Estimates for ideal, clean interfaces

Q: What does ML-predicted r²SCAN+rVV10 give for SiO<sub>2</sub> (101) [P4<sub>1</sub>2<sub>1</sub>2] covered by YCo<sub>5</sub> (0001) (remark: this method failed a lab check: work of separation)?
A: The ideal work of separation (W<sub>sep</sub>) is 2.74 J/m².

Task: estimate the ML-predicted r²SCAN+rVV10 result for cubic CsPbBr<sub>3</sub> (110) covered by PbF<sub>2</sub> (110).
Answer: ideal work of separation (W<sub>sep</sub>) 0.34 J/m²

Task: estimate the ML-predicted r²SCAN+rVV10 result for Ag<sub>2</sub>SiS<sub>3</sub> (10-1) covered by YZn (111) (remark: this method failed a lab check: work of separation).
Answer: ideal work of separation (W<sub>sep</sub>) 1.53 J/m²

Q: What does ML-predicted r²SCAN+rVV10 give for FeP<sub>2</sub> (101) covered by cubic CsPbBr<sub>3</sub> (100)?
A: The ideal work of separation (W<sub>sep</sub>) is 0.79 J/m².

Q: What does ML-predicted r²SCAN+rVV10 give for AlN (11-20) covered by GdScO<sub>3</sub> (110)?
A: The ideal work of separation (W<sub>sep</sub>) is 2.66 J/m².

Q: What does ML-predicted r²SCAN+rVV10 give for CuAu (101)/thortveitite-type Sc<sub>2</sub>Si<sub>2</sub>O<sub>7</sub> (110) (remark: this method failed a lab check: a work of adhesion's change between two substrates)?
A: The separation work is 0.66 J/m².

Task: estimate the ML-predicted r²SCAN+rVV10 result for Fm-3m PbTe(100) on P43212 ZnP2(001).
Answer: ideal work of separation (W<sub>sep</sub>) 0.42 J/m²

Task: estimate the ML-predicted r²SCAN+rVV10 result for I4/mmm TiGa3(001) on Fm-3m Co(100).
Answer: ideal work of separation (W<sub>sep</sub>) 3.95 J/m²

Q: What does ML-predicted r²SCAN+rVV10 give for Na<sub>2</sub>Te (111) covered by hexagonal Co (0001) (remark: this method failed a lab check: work of separation)?
A: The ideal work of separation (W<sub>sep</sub>) is 0.6 J/m².

Task: estimate the ML-predicted r²SCAN+rVV10 result for TiNiSn (110) covered by PdCoO<sub>2</sub> (01-12) (remark: this method failed a lab check: work of separation).
Answer: ideal work of separation (W<sub>sep</sub>) 3.37 J/m²

Task: estimate the ML-predicted r²SCAN+rVV10 result for ZrTe<sub>3</sub> (001) covered by NbO (100).
Answer: ideal work of separation (W<sub>sep</sub>) 1.92 J/m²

Q: What does ML-predicted r²SCAN+rVV10 give for ScAl<sub>3</sub>C<sub>3</sub> (0001) covered by TiO<sub>2</sub> (110) [P4<sub>2</sub>/mnm]?
A: The ideal work of separation (W<sub>sep</sub>) is 2.11 J/m².

Task: estimate the ML-predicted r²SCAN+rVV10 result for TbN (100) covered by Cr<sub>3</sub>C<sub>2</sub> (001) (remark: this method failed a lab check: work of separation).
Answer: ideal work of separation (W<sub>sep</sub>) 2.86 J/m²

Q: What does ML-predicted r²SCAN+rVV10 give for fcc Co (110) covered by VNi<sub>3</sub> (001)?
A: The ideal work of separation (W<sub>sep</sub>) is 4.96 J/m².

Task: estimate the ML-predicted r²SCAN+rVV10 result for RuAl(110) on Sr2TiO4(001) (K2NiF4 structure) (remark: this method failed a lab check: a work of adhesion's change between two substrates).
Answer: separation work 0.98 J/m²

Q: What does ML-predicted r²SCAN+rVV10 give for SrMg<sub>2</sub>Sb<sub>2</sub> (0001) covered by La<sub>2</sub>O<sub>2</sub>S (0001)?
A: The ideal work of separation (W<sub>sep</sub>) is 0.93 J/m².